ML-r²SCAN+rVV10 with HSE06 band edges gives F on S's site in Ba2MgZrS5 (Cmc21) (in the growth that favours it most) (remark: further charges may be stable) a defect formation energy E^f for a mid-gap Fermi level of -0.38 eV. ML-r²SCAN+rVV10 with HSE06 band edges predicts that an arsenic-for-silicon substitution (As_{Si}) in SiTeO (P21/c) (remark: further charges may be stable) has a charge-state transition level (0/−) referenced to the VBM of 1.31 eV. ML-r2SCAN predicts that Ca2GePt (P21/m) has a B0 of 57 GPa. ML-r2SCAN gives Sc2GaFeCo12Sn2Pt6 (R3m) a B0 of 181 GPa. ML-r2SCAN gives Sm2ZrS5 (Pnma) a formation energy from the elements of -2.21 eV atom⁻¹. ML-r²SCAN+rVV10 with HSE06 band edges predicts that ML antimonene/Pt3Sn (111) (remark: this method failed a lab check) has a Schottky barrier to the conduction band of 0.82 eV. ML-r²SCAN+rVV10 with HSE06 band edges predicts that R-3m Bi2Te2Se (0001)/Fdd2 Sr3As4 (110) has a barrier height for holes going from Bi2Te2Se to Sr3As4 of -0.50 eV. an ML model of the study of a defect (r²SCAN+rVV10, against HSE06's band edges, with one trapped carrier's self-interaction removed) predicts that a beryllium-for-aluminum substitution (Be_{Al}) in CdGaAlSe4 (I-4) (remark: further charges may be stable) has a ΔHf of the defect at EF = E_VBM + Eg/2 in its most favorable growth limit of 0.35 eV. ML-r²SCAN+rVV10 predicts that BL I2O3 (remark: this method failed a lab check) has a work of adhesion (Wad) of 0.482 J/m2. an ML model of the study of a defect (r²SCAN+rVV10, against HSE06's band edges, with one trapped carrier's self-interaction removed) predicts that a nitrogen-for-oxygen substitution (N_{O}) in ZrSnO3 (P21/c) (remark: further charges may be stable) has a ΔHf of the defect at EF = E_VBM + Eg/2 in its most favorable growth limit of 1.56 eV. ML-r²SCAN with HSE06 band edges predicts that a Co2Si/AlGaN2 (0001) Schottky junction (remark: this method failed a lab check) has a Schottky barrier to the conduction band of 1.80 eV. ML-r2SCAN gives a-Al2O3 covered by largely disordered Os3Sr, with 7 O/nm² at the interface (remark: a learned potential made the glass; this method failed a lab check) an effective work function of 3.62 eV.